Machine-learning estimates

[ML-r2SCAN+rVV10] a-SnO2–In2O3 (75.8 mol% SnO2, 24.2 mol% In2O3) (remark: a learned potential made the glass): average cation coordination number = 5.82
[ML-r2SCAN+rVV10] amorphous Al35Hf34Zr31 oxynitride with 48% N (remark: a learned potential made the glass): average cation coordination number = 5.31